Estimates for ideal, clean interfaces

We ran ML-predicted r2SCAN+rVV10 on Cmcm SrSn(010) on top of R-3m PtCoO2(01-12) and found that its work of separation is 1.49 J/m².
When P4/mmm TiAlN2(001) [rock salt (100)] on top of P41212 TeO2(101) is calculated with ML-predicted r2SCAN+rVV10 (remark: this method failed a lab check: work of separation), the work of separation is 2.03 J/m².
We ran ML-predicted r2SCAN+rVV10 on F-43m NiMnSb(110) on top of R-3m B6P(10-11) (remark: this method failed a lab check: work of separation) and found that its work of separation is 2.81 J/m².
When R-3m NaInSe2(01-12) on top of Pmn21 Cu2HgSiS4(010) is calculated with ML-predicted r2SCAN+rVV10, the work of separation is 0.27 J/m².
When Pm-3m HfRu(110) on top of Pm-3m CsHgF3(110) is calculated with ML-predicted r2SCAN+rVV10 (remark: this method failed a lab check: work of separation), the work of separation is 3.38 J/m².
When R-3m RbErO2(0001) on F-43m CdS(110) is calculated with ML-predicted r2SCAN+rVV10, the work of separation is 0.3 J/m².
We ran ML-predicted r2SCAN+rVV10 on C2/m As2Te3(100) on top of P-3m1 AgScSe2(10-10) and found that its work of separation is 0.35 J/m².
We ran ML-predicted r2SCAN+rVV10 on I41md NbAs(101) on top of P-6m2 MoP(10-10) and found that its work of separation is 2.37 J/m².
When TiO2-terminated BaTiO3(001) (cubic perovskite structure) covered by Ru(0001) is calculated with ML-predicted r2SCAN+rVV10 (remark: this method failed a lab check: a work of adhesion's change between two substrates), the work of separation is 2.25 J/m².
We ran ML-predicted r2SCAN+rVV10 on Fm-3m LaMg3(100) on top of Pm-3m LaAlO3(110) (remark: this method failed a lab check: work of separation) and found that its work of separation is 1.29 J/m².
When P-31c Ti3O(10-10) on top of Pm-3m PrHg(100) is calculated with ML-predicted r2SCAN+rVV10, the work of separation is 2.5 J/m².
When Fm-3m Co2MnGa(110) on top of Pm-3m NbRh3(110) is calculated with ML-predicted r2SCAN+rVV10, the work of separation is 4.49 J/m².
We ran ML-predicted r2SCAN+rVV10 on C2/m TiO(001) on top of P6422 TaSi2(0001) and found that its work of separation is 2.89 J/m².
We ran ML-predicted r2SCAN+rVV10 on I41/amd Mo2N(001) on top of P-3m1 HfS2(0001) (remark: this method failed a lab check: work of separation) and found that its work of separation is 1.44 J/m².
When P63/mmc Er(10-11) on Fm-3m HfO2(111) is calculated with ML-predicted r2SCAN+rVV10 (remark: this method failed a lab check: work of separation), the work of separation is 2.15 J/m².
When Pm-3m HoHg(110) on top of F-43m YPtSb(110) is calculated with ML-predicted r2SCAN+rVV10 (remark: this method failed a lab check: work of separation), the work of separation is 2.11 J/m².